These calculated values have been blurred a little, so none is exact

According to approximate HSE06, a complex of one Ga atom in place of a host Si atom and Ga on the Si sublattice at nearest-neighbour separation in 4H-SiC has a binding energy with pair and constituents neutral of 0.34 eV. At the approximate HSE06 level, Mg on Hf's site next to interstitial Cu in monoclinic HfO2 [P21/c] shows a 0/-1 thermodynamic level (from VBM) of 4.11 eV. At the approximate HSE06 level, Ta occupying one Zr site in the first coordination shell of N at a site normally held by O in monoclinic ZrO2 [P21/c] (remark: N_O–Ta_Zr(+8) may not be converged; N_O–Ta_Zr(+6) may not be converged) shows a +8/+6 thermodynamic level below the CBM of 4.79 eV. At the approximate HSE06 level, substitutional B on the Si site in the first coordination shell of substitutional B on the Si site in α-quartz SiO2 (remark: the host may rearrange around B_Si–B_Si(0)) shows a E_B (neutral) of 2.22 eV. According to approximate HSE06, a complex of a Li_Ga substitution and a vacancy on the N site in hexagonal GaN has a pair binding energy (Li_Ga(-2) + v_N(+1) → Li_Ga–v_N(-1)) of 1.77 eV.